Q: What does ML-r²SCAN give for Sr4ZnRe2O12 (space group R-3m)?
A: The estimated E_g is 2.34 eV.

Task: estimate the ML-r²SCAN result for SrBi2F8 (space group C2/m).
Answer: estimated E_g 4.96 eV

Q: What does ML-r²SCAN give for RaAg2GeS4 (space group I-42m)?
A: The estimated E_g is 1.06 eV.

Q: What does ML-r²SCAN give for Mo5CrCu2 (space group P4/mmm)?
A: The estimated E_g is 0.00 eV.